AgB6H12N [I41/amd, #141], (110) slab, from the bulk band edges; ML-r²SCAN+rVV10; ionization potential: 6.54 eV
AtSe2Cl3 [P-1], (001) surface, from the bulk band edges; ML-r2SCAN; ionization potential: 6.34 eV
Mg5O15Ta4 [P3, #143], (10-11) slab, from the bulk band edges; ML-r2SCAN; ionization potential: 7.40 eV
NdAsO4 [I41/a], (101) surface, from the bulk band edges; ML-HSE06 (remark: 4f levels left out); ionization potential: 7.01 eV
GaSnF7 [R-3], (0001) surface, from the bulk band edges; ML-HSE06; ionization potential: 12.06 eV
O11SrTa2V2 [R-3m, #166], (10-14) slab, from the bulk band edges; ML-r2SCAN; ionization potential: 8.31 eV
BrNd3O8Si2 [C2/c, #15], (001) slab, from the bulk band edges; ML-HSE06 (remark: 4f levels left out); ionization potential: 7.42 eV
AlLa2O6Sc [R-3, #148], (10-14) slab, from the bulk band edges; ML-HSE06; ionization potential: 7.21 eV
GaH4Li [Cmcm, #63], (021) slab, from the bulk band edges; ML-HSE06; ionization potential: 7.72 eV
F6LaY [P213, #198], (100) slab, from the bulk band edges; ML-HSE06; ionization potential: 10.63 eV
Cl5OOsRb2 [I4mm, #107], (105) slab, from the bulk band edges; ML-r²SCAN+U; ionization potential: 6.44 eV
Ba4LiO12Sb3 [Im-3m, #229], (100) slab, from the bulk band edges; ML-HSE06; ionization potential: 5.12 eV
C12H23NO6 [P1, #1], (1-12) slab, from the bulk band edges; ML-HSE06; ionization potential: 6.74 eV
AgSCN [C2/c], (11-1) surface, from the bulk band edges; ML-r2SCAN; ionization potential: 5.88 eV
HoH2Br [R-3m], (0001) surface, from the bulk band edges; ML-r²SCAN+rVV10 (remark: 4f levels left out); ionization potential: 5.20 eV
Al2Ca8Ga14GeO34 [P21, #4], (20-1) slab, from the bulk band edges; ML-r²SCAN+U; ionization potential: 7.09 eV